Learned estimates of DFT results for known or invented materials (not calculations).

O migration by the interstitial mechanism in BaMg14CdO16 in Pnma (path: the easiest) was studied in ML-r2SCAN on a learned potential's paths, where its Em equals 1.1 eV.